Estimates, from a fitted model

Columns: ML-estimated effective mass [m₀]; ML-estimated bulk modulus [GPa]
Zn<sub>2</sub>O 0.271, 79
RbIn4GaSe8 0.183, 26.2
TlIn5S8 0.494, 47.5
BeSiAs<sub>2</sub> 0.378, 87
Ce2CdIn2Te7 1.46, 33.8
CdSiSb<sub>2</sub> 0.053, 56
LiIn<sub>5</sub>S<sub>8</sub> 0.236, 65
BeGeSb<sub>1.96</sub>P<sub>0.04</sub> 0.257, 62
SrCa<sub>2</sub>As<sub>2</sub> 0.61, 38.0
SiHgSe<sub>3</sub> 0.198, 32.1
Ga<sub>3</sub>Al<sub>2</sub>In<sub>4</sub>P<sub>9</sub> 0.151, 79
EuBe<sub>2</sub>Sb<sub>2</sub> 0.401, 51
MgAs<sub>2</sub> 0.283, 41.1
trifluoroarsine 1.68, 9.1
Sr<sub>6</sub>Ti<sub>4</sub>Fe<sub>2</sub>O<sub>17</sub> 2.15, 162
Zn<sub>0.99</sub>Fe<sub>0.01</sub>Se 0.156, 64